Rough figures, taken from calculations and perturbed at random

## monoclinic ZrO2 (P21/c), vacancy of O next to interstitial H
approximate HSE06 results
remark: the atom fills the vacancy
transition level below conduction band (+1/0): 0.85 eV

## c-elemental silicon, Sn_Si-Pt_Si
approximate HSE06 results
transition level below conduction band (+2/+1): 0.85 eV

## C (Fd-3m), Mg on C's site next to a vacancy of C
approximate HSE06 results
transition level below conduction band (-1/-2): 2.43 eV

## alpha-aluminium oxide (No. 167), Zr_Al-F_O
approximate HSE06 results
transition level below conduction band (0/-1): 0.76 eV

## o-hafnium dioxide (No. 29), Ta_Hf-Si_Hf
approximate HSE06 results
remark: the host may rearrange around Si_Hf–Ta_Hf(+3)
transition level below conduction band (+3/+2): 6.12 eV